# A fitted model's guesses (not first-principles results)

Formula	Symmetry	Theory	Optical dielectric constant
IrMgCa2O6	P2_1/c, No. 14	ML-r2SCAN and HSE06	5.34
FeBr2	C2/m, No. 12	ML-r2SCAN+U+rVV10 and HSE06	3.93
MgSiP2O8	C2/m, No. 12	ML-HSE06	2.68
AuSrBaAs	F-43m, No. 216	ML-HSE06	16.5